These calculated values have been blurred a little, so none is exact.

We report the approximate HSE transition level below conduction band (+2/0) for a complex of a P-for-Si substitution and a H interstitial defect in α-quartz silicon(IV) oxide (remark: P_Si–H_i(+2) is lower with its parts further apart) as about 4.28 eV.
Note on a complex of an Y-for-La substitution and an O vacancy in hexagonal lanthanum sesquioxide (P-3m1): binding energy (positive if they attract) (between neutral defects) with approximate HSE is -0.08 eV.
Approximate r2SCAN with hybrid band edges electron barrier for amorphous Si0.9Ba0.1O1.9 on 4H-SiC (remark: a learned potential made the glass; this method failed a lab check: barrier for electrons): about 3.2 eV.
Note that the approximate HSE06 with spin–orbit coupling electron barrier from the first layer into the second for Si0.875Sn0.125/Si0.5625Ge0.4375 on Ge(001) is -0.11 eV.
The entry for Mo migration by the interstitial mechanism in SnO (P4/nmm, tetragonal, charge +2, unpaired electrons: 2) (remark: The search reached its limit of time before it had tried every likely hop, so a lower path is likelier than usual) records the approximate HSE migration barrier (within the (0 0 1) plane) as about 1.4 eV.
This section concerns Al in place of Ge or Si at the interface of Ge on Si(111) (1.95×10¹⁴ per cm²), whose partition energy (inside Ge less inside Si) in approximate r²SCAN is -0.7 eV.
The approximate HSE prediction for the transition level below conduction band (-1/-2) of a complex of a Cl-for-O substitution and a Si-for-Al substitution in corundum (aluminum(III) oxide) (remark: Cl_O–Si_Al(-2) has rearranged away from the named sites; the host may rearrange around Cl_O–Si_Al(-2)) is 0.2 eV.
Note that the approximate HSE06 with spin–orbit coupling segregation energy from the bulk for a-Ti<sub>0.33</sub>Si<sub>0.67</sub>/Si contact sample #1 with Si-site B in the film (site #12, neighbors 4 × Ti, 4 × Si) is about -0.86 eV.
Based on approximate r2SCAN with HSE06 band edges, the hole barrier for a Cr<sub>3</sub>Si/InGaAs<sub>2</sub>(110) Schottky contact (remark: this method failed a lab check: a barrier's change between two contacts on one III–V crystal; this method failed a lab check: a barrier's change between two nitrides or other such compounds on Si or Ge) is estimated at 0.67 eV.
Density functional theory with approximate HSE puts the binding energy (positive if they attract) (Ga_Si(-1) + Sb_Si(+1) → Ga_Si–Sb_Si(0)) for a complex of a substitutional Ga dopant and a substitutional Sb dopant in diamond cubic elemental silicon at 0.52 eV.
The unrelaxed work of separation that approximate r²SCAN assigns to crystalline AlMo in contact with Al<sub>2</sub>O<sub>3</sub>, interfacial oxygen 4.5 nm⁻² (remark: a learned potential made the glass) is 2.25 J/m².
Going by approximate r²SCAN, the metastable transition level above valence band (+2/+1) for N on O's site next to interstitial H in HfO2 (Pca21) should be about 0.44 eV.
Note on Nb on Zr's site next to a vacancy of O in monoclinic ZrO2 (P21/c): binding energy (positive if they attract) (between neutral defects) with approximate HSE is 0.63 eV.
As for diffusion of interstitial Mo in 4H-carborundum (singly positive, unpaired electrons: 1), the migration barrier (within the (0 0 1) plane) with approximate HSE comes out at 3.05 eV.
[approximate r2SCAN+rVV10] The unrelaxed work of separation for ML MoTe<sub>2</sub> contacted by Zr(0001) is 1.7 J/m².
